Approximate values: calculated results with some random noise added.

The conduction band offset of AlAs$_{0.5625}$P$_{0.4375}$ with respect to AlAs$_{0.8125}$P$_{0.1875}$ for the AlAsP (18.75% P)/AlAsP (43.75% P) heterojunction on a (001) GaAs substrate, according to approximate HSE06 with spin–orbit coupling, is 0.13 eV.
The approximate r2SCAN meta-GGA functional places the E$_{seg}$ (from bulk Si) for Si$_{0.75}$Ge$_{0.25}$ on (001) Si with B substitution for either Ge or Si at the interface (0.84×10¹⁴/cm²) (remark: the alloy is an ordered stand-in) at about -0.09 eV.
Modelling the hexagonal MoS$_2$(0001)/cubic PtP$_2$(110) heterojunction with approximate r²SCAN+rVV10 with HSE06 band edges, one finds that the valence band offset of MoS$_2$ with respect to PtP$_2$ is 0.2 eV.
The approximate r2SCAN meta-GGA data give the E$_a$ for diffusion for Ag-vacancy-assisted migration of Ag-site Al in silver (Fm$\bar{3}$m, fcc) as 0.90 eV.
For the conduction band offset of Al$_{0.8125}$Ga$_{0.1875}$As with respect to AlAs$_{0.875}$P$_{0.125}$ for AlAs0.875P0.125/Al0.8125Ga0.1875As on GaAs(110), the approximate HSE06 with spin–orbit coupling value is 0.4 eV.
Based on approximate r2SCAN meta-GGA, the ideal work of separation with unrelaxed surfaces for TaV/HfSiO$_4$ (remark: a learned potential made the glass) is estimated at 2.59 J m⁻².
Evaluating the 3D migration barrier for Cd-vacancy-assisted migration of Cd-site Sc in cadmium telluride (F$\bar{4}$3m, zinc-blende, -1 charge state) with approximate r2SCAN meta-GGA gives 0.83 eV.
For Si hopping between interstitial positions in molybdenum disulfide (P6$_3$/mmc, bulk 2H, +2 charge state), the energy barrier for migration within the (0 0 1) plane expected from approximate HSE06 hybrid DFT is 0.8 eV.
Entry for the vacancy-F pair (V$_\text{O}$–F$_\text{O}$) in rocksalt magnesium oxide: approximate PBE0 triple donor level (2+/3+) above E$_v$ = 2.10 eV.
Estimated maximum saddle-point energy of jumps in which the solute moves for P-vacancy-assisted migration of P-site Se in indium phosphide (F$\bar{4}$3m, zinc-blende, neutral) (approximate r2SCAN meta-GGA): about 1.80 eV.
For the separation work for a hexagonal BaAg$_5$(0001)/hexagonal CdS(11$\bar{2}$0) junction (remark: this method failed a lab check: work of separation), the approximate r²SCAN+rVV10 value is about 1.14 J m⁻².
With the approximate r²SCAN+rVV10 functional, the separation work for a β-Mo$_2$N(100)/cubic K$_2$Se(110) junction (remark: this method failed a lab check: work of separation) works out to 1.03 J m⁻².
Within approximate HSE06 hybrid DFT, the E$_{seg}$ (from bulk Si) for Li_i at the Ge/Si(001) heterointerface (1.69×10¹⁴/cm²) comes to -0.09 eV.
